Surrogate-model predictions

{"formula": "diamond cubic Si", "case": "C occupying one Si site and the Li-on-Si substitution side by side", "xc": "ML-predicted HSE06", "energy released by the reaction C_Si(0) + Li_Si(0) → C_Si–Li_Si(0) [eV]": 0.92}
{"formula": "zinc-blende InP", "case": "single Si atom replacing P and one Na atom in place of a host In atom side by side", "xc": "ML-predicted HSE06", "binding energy (positive if they attract) (Na_In(0) + Si_P(-1) → Na_In–Si_P(-1)) [eV]": 0.63}
{"formula": "β-Si3N4", "case": "Ge_Si-Mn_Si complex", "xc": "estimated HSE06", "energy lowering upon pairing, Ge_Si(-2) + Mn_Si(-2) → Ge_Si–Mn_Si(-4) [eV]": -1.37}
{"formula": "zircon, ZrSiO4", "case": "complex of Cd in place of one Zr atom and Ge substituting for Zr", "xc": "ML-HSE06", "binding energy (positive if they attract) (Cd_Zr(0) + Ge_Zr(0) → Cd_Zr–Ge_Zr(0)) [eV]": 0.37}
{"formula": "α-quartz SiO2", "case": "Cd_Si-Cu_i pair", "xc": "ML-estimated HSE06", "complex binding energy with E_F at the conduction band's bottom [eV]": -0.18}
{"formula": "beta-Ga2O3", "case": "one Na atom in place of a host Ga atom as a nearest neighbour of an interstitial Fe atom", "xc": "ML-estimated HSE06", "binding energy (attraction positive) for Na_Ga(-2) + Fe_i(+2) → Na_Ga–Fe_i(0) [eV]": 2.28}
{"formula": "monoclinic HfO2", "case": "nearest-neighbor pair of a Li atom at an interstitial site and W on the Hf site", "xc": "surrogate HSE06", "stabilization energy of the pair in W_Hf(+1) + Li_i(+1) → W_Hf–Li_i(+2) [eV]": -0.05}
{"formula": "zinc-blende SiGe", "sg": "F-43m", "case": "1NN complex of one Ni atom in place of a host Si atom with the P_Si substitutional defect, an ordered alloy", "xc": "ML-estimated HSE06", "binding energy (positive if they attract) (Ni_Si(0) + P_Si(+1) → Ni_Si–P_Si(+1)) [eV]": 0.11}
{"formula": "2H-MoS2", "sg": "P63/mmc", "case": "La on Mo's site next to Zr on Mo's site", "xc": "estimated HSE06", "binding energy when E_F lies at mid-gap [eV]": -0.1}
{"formula": "CaF2", "sg": "Fm-3m", "case": "first-neighbour pair formed by the Ge-on-Ca substitution and the C-on-F substitution", "xc": "ML-HSE06", "energy released by the reaction C_F(+1) + Ge_Ca(0) → C_F–Ge_Ca(+1) [eV]": 4.11}
{"formula": "tetragonal SrTiO3", "case": "lanthanum substituting for strontium next to substitutional zinc on the titanium sublattice", "xc": "ML-HSE06", "binding energy for all-neutral constituents [eV]": 2.57}
{"formula": "zinc-blende GaAs", "case": "Si_As-Cr_i complex", "xc": "ML-HSE06", "pair binding energy for a Fermi level at the conduction band's bottom [eV]": 0.22}